Estimates for ideal, clean interfaces

ML-r²SCAN+rVV10 run on A15 Nb3Au(111)/hexagonal Mg(0001) finished: work of separation = 2.2 J/m2
ML-r²SCAN+rVV10 run on I4/mmm TiGa3(001) on P63/mmc Ti2InN(0001) finished: work of separation = 4.3 J/m2
ML-r²SCAN+rVV10 run on B2 YAg(111)/L21 Co2FeAl(111) finished: work of separation = 3.4 J/m2
ML-r²SCAN+rVV10 run on hexagonal NiSb(0001)/rhombohedral Bi2Te3(0001) (remark: this method failed a lab check: work of separation) finished: work of separation = 1.4 J/m2
ML-r²SCAN+rVV10 run on CuAu(101) on Ti-ended Ti3SiC2(0001) (312 MAX structure) (remark: this method has passed no lab check, and failed one on pairs that react) finished: work of separation = 4 J/m2
ML-r²SCAN+rVV10 run on P4/mmm PdHg(101) on Pmn21 Cu3AsS4(010) (remark: this method failed a lab check: work of separation) finished: work of separation = 1 J/m2
ML-r²SCAN+rVV10 run on tetragonal Pr2O2Te(103)/zinc-blende AlSb(110) finished: work of separation = 0.8 J/m2
ML-r²SCAN+rVV10 run on trigonal SrZn2P2(10-11)/cubic NaF(100) finished: work of separation = 0.4 J/m2